| Crystal | Space group | System | Functional | Remark | Result |
|---|---|---|---|---|---|
| Nb2O5-doped GeO2 glass (15.6 mol% Nb2O5) | - | - | ML-r2SCAN with HSE06's shift | a learned potential made the glass; this method failed a lab check | predicted optical band gap E_g from the Tauc plot 4.81 eV |
| trigonal Br6 Ga2 Hf1 | P-31m, trigonal | - | ML-HSE06 | - | predicted band gap 2.88 eV |
| BiScO3–BaSnO3 heterointerface on a (001) SrTiO3 substrate | - | - | an ML model of a dielectric-dependent hybrid + SOC | this method failed a lab check | valence band discontinuity ΔE_v (positive if higher in BiScO3) 1.62 eV |
| monoclinic Cs4 O13 U2 V2 | C2/c, monoclinic | - | ML-r2SCAN+rVV10 | - | incompressibility 38.4 GPa |
| Rb3YbV2O8 | P-3m1 | O migration by the vacancy mechanism, charge: -2, path: the easiest | ML-r2SCAN on a learned potential's paths | - | migration barrier 0.63 eV |
| hexagonal tungsten(III) iodide(0001) surface | P-6m2, hexagonal | - | ML-r2SCAN | - | E_surf 0.03 J/m^2 |
| tetragonal Sc3 Se16 Y12 Zr3 | I4/m, tetragonal | - | ML-r2SCAN+rVV10 | - | E_f -1.86 eV per atom |
| monoclinic Fe1 S1 Sb1 | P21/c, monoclinic | Se substituting for S (Se_S), in the growth limit that most favours this defect | ML-r2SCAN with HSE06 band edges | further charges may be stable | formation energy with the Fermi level at midgap 0.15 eV |
| monoclinic Ga4 Ni7 Zr3 | C2/m, monoclinic | - | ML-r2SCAN | - | predicted band gap 0.00 eV |
| hexagonal In9 Ni2 Sc1 | P6/mmm, hexagonal | - | ML-r2SCAN | - | modulus of rigidity 15.9 GPa |
| B0.78C0.04H0.18 glass (2.289 g/cm3) | - | - | ML-r2SCAN+rVV10 | a learned potential made the glass | formation energy per atom (E_form) 0.19 eV per atom |
| orthorhombic Ba1 O3 Zn2(100) surface | Imm2, orthorhombic | - | ML-r2SCAN | - | E_surf 0.87 J/m^2 |
| MgO-Y2O3-La2O3-SiO2 glass (13.5 mol% Y2O3, 9.2 mol% La2O3 and 6.1 mol% SiO2, balance MgO) | - | - | ML-r2SCAN with HSE06's shift | a learned potential made the glass; this method failed a lab check | predicted optical band gap E_g from the Tauc plot 5.17 eV |
| amorphous Hf67Y15Al12Ti6 oxide | - | - | ML-r2SCAN+rVV10 | a learned potential made the glass | formation energy per atom (E_form) -3.69 eV per atom |
| CuAu(101) in contact with PbWO4(101) (scheelite structure) | - | - | ML-r2SCAN+rVV10 with HSE06 band edges | - | E_c − E_F at the interface 2.18 eV |
| monoclinic Ag3 Ca4 F15 Zn2 | C2/m, monoclinic | - | ML-r2SCAN | - | high-frequency dielectric constant ε_∞ 2.47 |